We used a machine-learned model to estimate what the named method would give for every value below; these are not calculations or measurements. Some random noise has been added.

The value we adopt for the ML-HSE06 binding energy of the complex (positive if bound) for neutral defects of the Y_Si–v_N pair in β-silicon nitride is 4.9 eV.
The value we adopt for the ML-HSE06 binding energy of the complex (neutral pair from neutral constituents, positive if bound) of Si-site B adjacent to Ag in an interstitial position in 3C-SiC is about 4.16 eV.
Our ML-HSE06 estimate of the E_b for neutral defects (isolated defects minus complex) for a pair made of a Ca-site vacancy and substitutional Cr on the Ca site (VCa–CrCa) in cubic CaF₂ is 6.83 eV.
System: As on Ti's site next to C on Ti's site in anatase TiO2 (I41/amd); functional: ML-HSE06; binding energy (positive if they attract) (between neutral defects): 1.0 eV.
This section concerns the Fe_In-Cuᵢ complex in InP, whose E_b for neutral pair from neutral constituents (isolated defects minus complex) in ML-HSE06 is 0.6 eV.
Evaluating the association energy for neutral pair from neutral constituents (energy released on pairing) for Li in an interstitial position paired with a missing Ce atom in ceria (CeO<sub>2</sub>) (Fm-3m) with ML-HSE06 gives about 4.4 eV.
For the Co<sub>i</sub>–C<sub>O</sub> complex in hexagonal La<sub>2</sub>O<sub>3</sub> (#164), we find the ML-HSE06 binding energy for neutral pair from neutral constituents (isolated defects minus complex) to be about 5.1 eV.
This section concerns the Co-Hf pair (Co_Ga–Hf_Ga) in GaSb-I, whose association energy (positive means attraction) for neutral defects in ML-HSE06 is about 0.7 eV.
The table lists the ML-HSE06 binding energy E_b for neutral pair from neutral constituents (positive if bound) for a Taᵢ-Ti(Zr) pair in monoclinic HfZrO₄ (No. 7, chemically ordered alloy) as 2.0 eV.
For the association energy for neutral defects (energy released on pairing) for the (V_P + Cu_i) complex in InP, the ML-HSE06 value is 1.7 eV.
For S on O's site next to interstitial Cu in rutile TiO2 (P42/mnm), ML-HSE06 gives the pairing energy for neutral pair from neutral constituents (energy released on pairing) as about 0.25 eV.
Entry for interstitial H next to interstitial Zr in α-quartz SiO2 (P3221): ML-HSE06 binding energy of the complex (neutral defects, isolated defects minus complex) = about 2.1 eV.
This section concerns a Se dopant on an O site paired with a Ti dopant on a Sc site ($\mathrm{Se_{O}}$–$\mathrm{Ti_{Sc}}$) in cubic scandium(III) oxide (Ia$\bar{3}$, No. 206), whose binding energy (positive if they attract) (between neutral defects) in ML-HSE06 is 0.2 eV.
The short answer is that the ML-HSE06 defect-pair binding energy for the first-neighbour pair formed by scandium on the Te sublattice and a vacancy left by a missing Te atom in 1L-MoTe2 (remark: all defects neutral) is about 0.42 eV.
Applied to the C_O-Na_i complex in monoclinic Ga2O3, ML-HSE06 gives the association energy for neutral pair from neutral constituents (positive if bound) as 0.7 eV.
